Estimated by a model fitted to DFT

Calculations on Zr at a Hf site paired with a Be interstitial in monoclinic HfO2 (space group P21/c) with surrogate HSE06 (remark: shallow levels aren't counted) yield a ε(0/-1) − E_V of 5.39 eV.